Cd8Fe (I4/mmm, #139); ML-r2SCAN; root mean square (RMS) electron velocity on the Fermi surface 9.0 ×10⁵ m/s
Na3Li2Ga6CuTe12 (P4mm, #99); ML-r²SCAN+rVV10; formation energy with SOC -0.62 eV/atom
Ac2RhSbO6 (P21/c, #14); ML-r²SCAN with spin–orbit coupling; r2SCAN band gap with spin-orbit coupling 0.98 eV
Nb2CBi (P-3m1, #164); ML-r2SCAN; density 9.2 g/cc